According to ML-r²SCAN+rVV10, amorphous Au89Si11 oxide (remark: a learned potential made the glass) has a volumetric mass density of 8.16 g/cm^3.
According to ML-r²SCAN+rVV10, Se0.44Te0.39Sb0.17 glass (remark: a learned potential made the glass) has a volumetric mass density of 5.34 g/cm^3.
According to ML-r²SCAN+rVV10, amorphous Co60Y40 oxide (remark: a learned potential made the glass) has a volumetric mass density of 5.47 g/cm^3.
At the ML-r²SCAN+rVV10 level, amorphous Ge29As10Sn5Te56 (remark: a learned potential made the glass) shows a volumetric mass density of 5.46 g/cm^3.